Estimates, from a fitted model

For each compound: ML-estimated forbidden gap [eV]; ML-estimated Debye temperature Θ_D [K]; ML-estimated thermal conductivity λ [W m⁻¹ K⁻¹]; ML-estimated atomic volume [Å^3]; ML-estimated highest Γ-point phonon frequency [cm⁻¹]
Ca4Zn2GaN5 2.12, 470, 3.0, 14.5, 690
KP₀.₉₂Gd₀.₀₈H₂O₄ 7.08, 350, 1.2, 12.2, 2500
MoBaPb₂O₆ 3.18, 210, 1.2, 17.4, 870
TlGdS₂ 2.19, 200, 1.2, 26, 250
NbSb0.0356O0.8544N 1.94, 580, 6.8, 10.8, 800
Eu₂FeGe₂S₄.₈Se₁.₂O 1.95, 250, 1.2, 23, 590
TlAsS3 2.00, 170, 0.9, 25, 420
Nd0.3Sb1.7Se3 0.84, 190, 0.61, 27, 210